Properties predicted by machine learning for possibly hypothetical materials

Formula	Symmetry	Case	Functional	Remark	Result
Bi (elemental bismuth)	R-3m	dilute Ni solute	ML-r2SCAN+rVV10	-	ΔH_sol (elemental solute reference) 1.80 eV
Ni(SSiN)2 (001)	C2/m	-	an ML model of the study of adsorption in HSE06 (starting from r2SCAN+rVV10's structures)	-	energy of adsorption of CO from the Heyd–Scuseria–Ernzerhof (HSE06) functional -0.01 eV
TiAl(101) in contact with Na2O(111)	-	-	ML-r2SCAN+rVV10 with HSE06 band edges	-	barrier height ΦBn 2.38 eV
Cr3Ir deposited on HfSiO4	-	-	ML-r²SCAN	a learned potential made the glass; this method failed a lab check	EWF 4.42 eV
Mg5Sc14Bi2S5	Pca2_1	-	ML-r2SCAN+rVV10	-	estimated band-gap energy 0.00 eV
CaNi4As2 (100)	P4_2/mnm	-	ML-r²SCAN	-	ΔE_ads(H2O) at the r²SCAN level -0.92 eV
Ga4Zn5 (110)	I4/mmm	-	ML-r²SCAN	-	E_ads(O) from r2SCAN -0.03 eV
Cr3Ga on GaAs(110)	-	-	ML-r2SCAN with HSE06 band edges	this method failed a lab check	barrier height ΦBn 0.52 eV
HfRh/InGaAs2(001) contact	-	-	ML-r2SCAN with HSE06 band edges	this method failed a lab check	barrier height ΦBn -0.16 eV
Mg3Pd2Au3 (001)	Pmmm	-	ML-RPBE	-	RPBE ΔE_ads(*H) 0.01 eV
Sn in W at 750 K	-	-	ML-r²SCAN	-	grain-boundary segregation free energy ΔG_seg -1.53 eV
TbMg(100) [Pm-3m] contact on PbTi3O7(101) [P2_1/m]	-	-	ML-r2SCAN+rVV10 with HSE06 band edges	this method failed a lab check; 4f levels left out	barrier height ΦBn 0.31 eV
largely disordered Mo3Zn on amorphous HfO2	-	-	ML-r²SCAN	a learned potential made the glass	unrelaxed Wad 2.35 J m⁻²
Bi2MgMnO6	R3	-	ML-r2SCAN+U+rVV10	-	shear modulus 61 GPa
Rb2BePbI6	I-4	-	ML-r2SCAN+rVV10	-	hole mass 1.38 mₑ
Y2Pt4InSn3	P-4m2	-	ML-r²SCAN	-	ΔEf -0.84 eV/atom
Ni2ScPt	P4/mmm	-	ML-r²SCAN	-	shear modulus 87 GPa
Cu(111) [Fm-3m] contact on Ga2Te5(100) [I4/m]	-	-	ML-r2SCAN+rVV10 with HSE06 band edges	this method failed a lab check	barrier height ΦBn 0.77 eV
Cu3Au(111) on TiO2(110) (brookite structure)	-	-	ML-r2SCAN+rVV10 with HSE06 band edges	-	barrier height ΦBn 0.43 eV
Si1−xSnx (x = 0.03125)/GaP1−xSbx (x = 0.3125) heterostructure on GaAs(001)	-	-	ML-HSE06 + spin-orbit coupling	this method failed a lab check	VBO (Si0.96875Sn0.03125 relative to GaP0.6875Sb0.3125) -0.20 eV
Al0.25Ga0.75As/Al0.375Ga0.625P on GaAs(110)	-	-	ML-HSE06 + spin-orbit coupling	this method failed a lab check	VBO (Al0.25Ga0.75As relative to Al0.375Ga0.625P) 0.42 eV
β-Al0.25In0.25Ga1.5O3/β-Al1.25Ga0.75O3 on β-Ga2O3(−201)	-	-	an ML model of a dielectric-dependent hybrid + spin-orbit coupling	this method failed a lab check	VBO (β-Al0.25In0.25Ga1.5O3 relative to β-Al1.25Ga0.75O3) 0.40 eV
C28H16B4O2S2	P-1	-	ML-r2SCAN+rVV10	-	CBM effective mass 4.8 mₑ
Al2AsP	P-4m2	As and Al on each other's sites, charge: 0	ML-r²SCAN	-	total energy change on exchanging the positions of two nearby atoms 3.21 eV
1L-PtTe2 on an In(101) electrode	-	-	ML-r2SCAN+rVV10	-	work per unit area to rigidly separate the interface 0.57 J m⁻²
amorphous (SiO2)0.802(K2O)0.09(Na2O)0.06(P2O5)0.048	-	-	ML-r²SCAN	a learned potential made the glass	dielectric constant κ (static) 5.06
LiEuCu2F8	I422	migration of the Cu interstitial, ion charge: 2, path: the easiest	ML-HSE06 on a learned potential's paths	-	barrier height for migration 0.58 eV
1L-phosphorene on an As(01-12) electrode	-	-	ML-r2SCAN+rVV10	-	work per unit area to rigidly separate the interface 0.39 J m⁻²
Y4CuTe (100)	Pnma	-	ML-r²SCAN	-	work function 3.08 eV
SrY2S4	Pnma	interstitial H atom (H(i)), at the chemical potential limit most favorable to the defect	ML-r2SCAN with HSE06 band edges	further charges may be stable	defect formation energy at mid-gap 1.27 eV
ThAl4C4	P4/n	-	ML-r²SCAN	-	shear modulus 115 GPa
Eu on 4H-SiC(000-1)	-	-	ML-r2SCAN with HSE06 band edges	this method failed a lab check	barrier height ΦBn 2.41 eV